These calculated values have been blurred a little, so none is exact

compound & symmetry & case & method & remark & activation energy for migration (in all three dimensions) [eV] \\
\hline
ZrN & Fm-3m & vacancy-mediated Cr_Zr (V_Zr partner), rock-salt & approximate r2SCAN & The lowest form has the vacancy as far from the guest as the definition allows, so they may repel, and be kept together only by the definition & 3 \\